Machine-learning estimates, not calculations

{"formula": "polar orthorhombic HfO2", "case": "In_Hf-P_O pair", "xc": "surrogate HSE06", "equilibrium binding energy at the host's own trapped hole's level [eV]": 1.33}
{"formula": "α-Al2O3", "case": "nearest-neighbor pair of a Li interstitial and La in place of one Al atom", "xc": "ML-estimated HSE06", "binding energy of the +3 complex [eV]": -0.27}